Estimated by a model fitted to DFT

wurtzite GaN (P63mc), Li_Ga-Na_Ga complex by ML-HSE06 (remark: shallow levels aren't counted) => location of ε(-3/-4) above the valence band edge 2.76 eV
InGaZnO4 (P2/m), complex of La at a Ga site and a V_In vacancy, an ordered alloy by ML-estimated HSE06 => equilibrium binding energy at mid-gap 0.72 eV
ZnS (F-43m), substitutional F on the S sublattice diffusing with a S vacancy in the +1 charge state, zinc-blende by ML-r2SCAN => activation energy for migration 2.47 eV
hafnon, HfSiO4, nearest-neighbor pair of a Co_i interstitial and a Sc_Si substitution by surrogate HSE06 (remark: shallow levels aren't counted) => transition level above valence band (+1/0) 3.45 eV
ceria (CeO2) (Fm-3m), K on Ce's site next to interstitial vanadium (V, which isn't a vacancy) by ML-predicted HSE06 (remark: shallow levels aren't counted) => charge-state transition level (-2/-3) referenced to the VBM 3.46 eV
cuprite Cu2O, Cl-on-O substitution and substitutional Nb on the Cu site side by side by surrogate HSE06 (remark: shallow levels aren't counted) => ε(+3/+1) referenced to the valence band edge 0.12 eV
La2O3, Ta in interstitial configuration, q = +5, hexagonal by estimated r2SCAN => migration barrier 1.94 eV
β-SiC, substitutional Sn on the Si site and Mo on the Si sublattice on neighbouring sites by ML-estimated HSE06 (remark: shallow levels aren't counted) => +1/0 level relative to the VBM 1.57 eV